Properties predicted by machine learning for real and hypothetical materials (not simulated directly).

- rhombohedral TmOF (R3̄m, No. 166): ML-r2SCAN electron band mass 1.4 m0
- Rh(001) on Ca-terminated orthorhombic perovskite-structured CaZrO₃(010): ML-r²SCAN+rVV10 with HSE06 band edges Schottky barrier height for electrons 2.3 eV
- CuMnIn2Se4 (I-42m): ML-r²SCAN+rVV10 plasma frequency 2.3 eV
- tetragonal RuIn₃ (P4₂/mnm, No. 136), Ga_In, at the allowed chemical potentials that minimize its formation energy: ML-r²SCAN with HSE06 band edges (remark: further charges may be stable) defect formation energy E^f for a mid-gap Fermi level 0.1 eV
- NaPtNp2S4 (Cmcm): ML-r2SCAN plasma frequency 1.2 eV
- tetragonal TiGeO₄ (P4₂/nmc, No. 137): ML-r2SCAN isotopically pure average lattice thermal conductivity at room temperature (r2SCAN, BTE) 14 W/m·K
- (112̄6) rhombohedral Y₂Se₃ surface (R3̄, No. 148), from the bulk band edges: ML-HSE06 valence band maximum below the vacuum level 5.8 eV
- monoclinic Zn₂Ru₃O₈ (C2/m, No. 12): ML-r²SCAN+U estimated band-gap energy 0.4 eV